# Estimates from a network trained on simulations for known or invented materials

Compound	Symmetry	Theory	K/G
Pd2Rh4SnGe3 (palladium rhodium tin germanide)	P-4m2	ML-DFT-r2SCAN	3.67
Sc2Pr3B (scandium praseodymium boride)	Cmmm	ML-DFT-r2SCAN	1.78
Sr-Ir-Pd-Ga compound SrIrPdGa	R3m	ML-DFT-r2SCAN	2.47
Ca3Ni7As2	R-3m	ML-DFT-r2SCAN	2.30
Co2 Fe1 O8 P2	P-1	ML-r2SCAN+U	2.47
RbBa6Zr6V4O25	Imm2	ML-r2SCAN+U	1.66
Bi4 Ga9 Ge8 Hf9 Y3 Zn3	P1	ML-DFT-r2SCAN	1.63
Sr16Ga3Sb4RhO32	P21	ML-DFT-r2SCAN	1.83
Ti-Nb-Ga-Mo compound Ti2NbGa6Mo3	Amm2	ML-DFT-r2SCAN	1.96
Sr3InRu2O9	P63/mmc	ML-DFT-r2SCAN	2.59
Hf12Bi9W2N3	C2/m	ML-DFT-r2SCAN	1.99
C2 F3 Na1 S3	P3m1	ML-r2SCAN+rVV10	2.29
Tm3Ti	Pnma	ML-DFT-r2SCAN	1.74
Sc3TiGe2 (scandium titanium germanide)	P4/mmm	ML-DFT-r2SCAN	1.61
As3 Cu2 Li1 O10	P1	ML-r2SCAN+U	1.90
Au3 Br1 Hf1 I6	Cm	ML-r2SCAN+rVV10	2.21
In1 Ru3 Si1 V16	P4/nmm	ML-DFT-r2SCAN	2.59
As2 Ga3 Rb1 Se2	P-4m2	ML-DFT-r2SCAN	1.71
Cu3Ni7B2	R-3m	ML-DFT-r2SCAN	2.88
Ba-Sr-Ca-In compound Ba3Sr2Ca2In4	P3m1	ML-DFT-r2SCAN	1.72
K2Li2UTe4 (potassium lithium uranium telluride)	C2/m	ML-r2SCAN+rVV10	1.67
La12Y5Al3In	Cm	ML-DFT-r2SCAN	1.90
Hf2Ni2Co4B (hafnium nickel cobalt boride)	I4/mmm	ML-DFT-r2SCAN	2.22
Mo1 Np2 O10 S1	Pc	ML-DFT-r2SCAN	1.89